Estimated by a model fitted to DFT

| Crystal | Functional | Work of separation (WoS) [J/m2] |
|---|---|---|
| NiAl(110) grown on BaPd(010) | surrogate r²SCAN+rVV10 | 1.3 |
| PtGe$_{2}$(110) grown on Al(100) | surrogate r²SCAN+rVV10 | 1.49 |